# Learned estimates of DFT results for real and hypothetical materials (not simulated directly)

- TiIr/In2AsP(110): ML-r²SCAN with HSE06 band edges (remark: this method failed a lab check) Schottky barrier height for electrons -0.16 eV
- TaNi3/BeTe(001): ML-r²SCAN with HSE06 band edges (remark: this method failed a lab check) Schottky barrier height for electrons 2.10 eV
- LaGa2/Si(110), with segregated Sc: ML-r²SCAN with HSE06 band edges (remark: this method failed a lab check) Schottky barrier height for electrons 0.37 eV
- YRh5/β-Ga2O3(010): ML-r²SCAN with HSE06 band edges (remark: this method failed a lab check) Schottky barrier height for electrons 0.48 eV